Surrogate-model predictions

Calculations on the NiF2(110) (P42/mnm)/AlP(110) (F-43m) interface with surrogate r²SCAN+rVV10 yield a work of separation per unit area of 1.21 J m⁻². With surrogate r²SCAN+rVV10, we obtain for the Ti2AlC(0001) (P63/mmc)/CaH2(001) (Pnma) interface (remark: this method failed a lab check: work of separation) a work of separation per unit area of 1.77 J m⁻². Calculations on P2/c ScNbO4(110) on I-42d SiO2(100) with surrogate r²SCAN+rVV10 yield a work of separation per unit area of 2.64 J m⁻². With surrogate r²SCAN+rVV10, we obtain for Fm-3m Ag(100) on P63/mmc K3As(10-10) (remark: this method failed a lab check: work of separation) a work of separation per unit area of 0.59 J m⁻². With surrogate r²SCAN+rVV10, we obtain for the Pd(110) (Fm-3m)/GeO2(110) (P42/mnm) interface (remark: this method failed a lab check: work of separation) a work of separation per unit area of 1.38 J m⁻². Calculations on the Pt(111) (Fm-3m)/SrV2O6(001) (Pnma) interface with surrogate r²SCAN+rVV10 (remark: this method failed a lab check: work of separation) yield a work of separation per unit area of 1 J m⁻². Calculations on the Mo3B2(100) (P4/mbm)/ZnCl2(010) (Pna21) interface with surrogate r²SCAN+rVV10 (remark: this method failed a lab check: work of separation) yield a work of separation per unit area of 2.17 J m⁻². With surrogate r²SCAN+rVV10, we obtain for the Be(0001) (P63/mmc)/TlBiS2(0001) (R-3m) interface (remark: this method failed a lab check: work of separation) a work of separation per unit area of 0.41 J m⁻². With surrogate r²SCAN+rVV10, we obtain for Pnma FeB(210) on P21/c Ca3WO6(001) (remark: this method failed a lab check: work of separation) a work of separation per unit area of 1.5 J m⁻². With surrogate r²SCAN+rVV10, we obtain for the CoPt(100) (P4/mmm)/Ho2O2Se(0001) (P-3m1) interface (remark: this method failed a lab check: work of separation) a work of separation per unit area of 1.86 J m⁻². With surrogate r²SCAN+rVV10, we obtain for Ag(111) on a MgGa2O4(001) substrate (remark: this method failed a lab check: a work of adhesion's change between two substrates) an interface separation energy of 0.64 J m⁻². With surrogate r²SCAN+rVV10, we obtain for the NdSb(100) (Fm-3m)/MgO(100) (Fm-3m) interface (remark: this method failed a lab check: work of separation) a work of separation per unit area of 0.55 J m⁻². Calculations on the SrMg2Sb2(0001) (P-3m1)/SrZn2As2(0001) (P-3m1) interface with surrogate r²SCAN+rVV10 yield a work of separation per unit area of 0.89 J m⁻². Calculations on the Na(100) (Im-3m)/ScN(100) (Fm-3m) interface with surrogate r²SCAN+rVV10 (remark: this method failed a lab check: work of separation) yield a work of separation per unit area of 0.5 J m⁻². With surrogate r²SCAN+rVV10, we obtain for P63/mmc Hf(0001) on Ccce AuSn4(001) a work of separation per unit area of 2.83 J m⁻². Calculations on the CdAs2O6(10-11) (P-31m)/BAsO4(100) (I-4) interface with surrogate r²SCAN+rVV10 yield a work of separation per unit area of 0.29 J m⁻². With surrogate r²SCAN+rVV10, we obtain for Fm-3m Ir(100) on Pnma SrSnO3(010) (remark: this method failed a lab check: work of separation) a work of separation per unit area of 2.3 J m⁻². With surrogate r²SCAN+rVV10, we obtain for P63/mmc PdTe(0001) on Fm-3m Rb2SnCl6(111) (remark: this method failed a lab check: work of separation) a work of separation per unit area of 0.2 J m⁻². With surrogate r²SCAN+rVV10, we obtain for Pt(111) on a SrMoO4(112) substrate (remark: this method failed a lab check: a work of adhesion's change between two substrates) an interface separation energy of 0.76 J m⁻². With surrogate r²SCAN+rVV10, we obtain for the LuIr2(111) (Fd-3m)/Al(111) (Fm-3m) interface a work of separation per unit area of 4.12 J m⁻². With surrogate r²SCAN+rVV10, we obtain for the NbSe2(0001) (P63/mmc)/NiMnSb(111) (F-43m) interface a work of separation per unit area of 1.69 J m⁻². With surrogate r²SCAN+rVV10, we obtain for the Nb3Ge(111) (Pm-3n)/RbLaS2(0001) (R-3m) interface (remark: this method failed a lab check: work of separation) a work of separation per unit area of 0.29 J m⁻². Calculations on Fd-3m NdMg2(110) on Fm-3m CoO(100) with surrogate r²SCAN+rVV10 (remark: this method failed a lab check: work of separation) yield a work of separation per unit area of 1.66 J m⁻². Calculations on Fddd TiSi2(010) on P63/mmc Mg(10-11) with surrogate r²SCAN+rVV10 yield a work of separation per unit area of 1.78 J m⁻². Calculations on the WC(11-20) (P-6m2)/NiMnSb(111) (F-43m) interface with surrogate r²SCAN+rVV10 yield a work of separation per unit area of 3.82 J m⁻². With surrogate r²SCAN+rVV10, we obtain for the YCo5(11-21) (P6/mmm)/Ag2O(110) (Pn-3m) interface (remark: this method failed a lab check: work of separation) a work of separation per unit area of 3.52 J m⁻². Calculations on the Nb3Sn(110) (Pm-3n)/Y3Ge5(010) (Fdd2) interface with surrogate r²SCAN+rVV10 yield a work of separation per unit area of 3.4 J m⁻². Calculations on the MnGa(001) (P4/mmm)/PdGe(011) (Pnma) interface with surrogate r²SCAN+rVV10 yield a work of separation per unit area of 2.67 J m⁻². Calculations on the Ti5Si3(0001) (P63/mcm)/Hf(0001) (P63/mmc) interface with surrogate r²SCAN+rVV10 yield a work of separation per unit area of 3.77 J m⁻². Calculations on the HfRu(111) (Pm-3m)/AuSn(0001) (P63/mmc) interface with surrogate r²SCAN+rVV10 yield a work of separation per unit area of 4.08 J m⁻². With surrogate r²SCAN+rVV10, we obtain for the CsAgO(110) (I4/m)/YTaO4(001) (P2/c) interface a work of separation per unit area of 0.45 J m⁻². Calculations on the ThN(111) (Fm-3m)/Sc2C(01-11) (P-3m1) interface with surrogate r²SCAN+rVV10 yield a work of separation per unit area of 2.24 J m⁻².